Output of a DFT surrogate for real and hypothetical materials (not calculations):

When the (100) surface of Ba(O2)2 [P21/c] is calculated with ML-r2SCAN, the ionization energy is 4.75 eV. We ran ML-r2SCAN on a (210)-oriented orthorhombic Ca₃SiP₄ surface [Pnma, No. 62] and found that its ionization energy is 4.15 eV. When a (100)-oriented orthorhombic RbSrBiMoO₆ surface [Pna2₁, No. 33] is calculated with ML-r2SCAN, the ionization energy is 6.11 eV. We ran ML-r2SCAN+U+rVV10 on a (001)-oriented monoclinic Rb₂Mn₂V₂OS₇ surface [P2₁, No. 4] and found that its ionization energy is 4.77 eV.